Machine-learning estimates, not calculations

We ran estimated HSE06 on the Te_O substitutional defect as a nearest neighbour of a single Fe interstitial in bixbyite In2O3 and found that its fixed-charge binding energy for Te_O(+2) + Fe_i(+2) → Te_O–Fe_i(+4) is -0.76 eV.